Estimated by a model fitted to DFT

1. P-6m2 ZrTe(10-11) on Cmc21 Cs2S3(110): ML-predicted r2SCAN+rVV10 (remark: this method failed a lab check: work of separation) interface separation energy 1.2 J m-2
2. Ba2ZrO4(001) grown on Li3Sb(100): ML-predicted r2SCAN+rVV10 interface separation energy 1.1 J m-2
3. Ba3SnO(100) grown on Ru5Si3(100): ML-predicted r2SCAN+rVV10 interface separation energy 2.4 J m-2
4. TaP(001) grown on Pd(111): ML-predicted r2SCAN+rVV10 interface separation energy 5.7 J m-2
5. Im-3m Mo(110) on Pm-3n Mo3Ga(111): ML-predicted r2SCAN+rVV10 interface separation energy 4.8 J m-2
6. CuZn(110) on ReB2(10−10) (rhenium diboride structure): ML-predicted r2SCAN+rVV10 (remark: this method has passed no lab check, and failed one on pairs that react) work of interfacial separation per unit area 3.8 J m-2
7. HfSi(110) grown on RbLaSe2(10-14): ML-predicted r2SCAN+rVV10 (remark: this method failed a lab check: work of separation) interface separation energy 0.9 J m-2
8. IrO2(110) grown on AuSn4(010): ML-predicted r2SCAN+rVV10 interface separation energy 2.1 J m-2
9. P212121 BaSiO3(001) on I41/a SrMoO4(101): ML-predicted r2SCAN+rVV10 interface separation energy 0.7 J m-2
10. P4/mmm FePt(001) on P63/mcm Ti5Si3(10-10): ML-predicted r2SCAN+rVV10 interface separation energy 4.7 J m-2
11. Os(0001)/MnP-structured NiSi(011) interface: ML-predicted r2SCAN+rVV10 (remark: this method has passed no lab check, and failed one on pairs that react) work of interfacial separation per unit area 4.3 J m-2
12. NdPt2(111) grown on trigonal GeO2(10-10): ML-predicted r2SCAN+rVV10 (remark: this method failed a lab check: work of separation) interface separation energy 3.8 J m-2
13. I41/amd Sn(110) on Pnma SnS(100): ML-predicted r2SCAN+rVV10 (remark: this method failed a lab check: work of separation) interface separation energy 0.4 J m-2
14. TaN(11-20) (P-62m) grown on Ba2SnO4(001): ML-predicted r2SCAN+rVV10 (remark: this method failed a lab check: work of separation) interface separation energy 0.6 J m-2
15. Pm-3m Sr3SnO(100) on Pnma IrSi(011): ML-predicted r2SCAN+rVV10 interface separation energy 2.3 J m-2
16. Fm-3m Ir(100) on Pbcn W2C(111): ML-predicted r2SCAN+rVV10 interface separation energy 5.6 J m-2
17. Na2O(111) grown on hexagonal Si3N4(0001): ML-predicted r2SCAN+rVV10 interface separation energy 3.1 J m-2
18. P6/mmm LaCu2(10-11) on R-3m GaGeTe(0001): ML-predicted r2SCAN+rVV10 (remark: this method failed a lab check: work of separation) interface separation energy 0.7 J m-2
19. Sn(101) grown on GaAs(110): ML-predicted r2SCAN+rVV10 (remark: this method failed a lab check: work of separation) interface separation energy 0.8 J m-2
20. AgInS2(101) grown on TiO2(110) (P4_2/mnm): ML-predicted r2SCAN+rVV10 interface separation energy 0.7 J m-2
21. Fd-3m MgCu2(110) on R3m InSe(0001): ML-predicted r2SCAN+rVV10 (remark: this method failed a lab check: work of separation) interface separation energy 0.8 J m-2
22. P-3m1 Sb2Te(0001) on P-3m1 Ni2In3(01-11): ML-predicted r2SCAN+rVV10 interface separation energy 0.9 J m-2
23. AlInP2(001) [zincblende (100)] grown on PrSF(001): ML-predicted r2SCAN+rVV10 interface separation energy 0.9 J m-2
24. MgAu(111) grown on YB4(100): ML-predicted r2SCAN+rVV10 interface separation energy 2.2 J m-2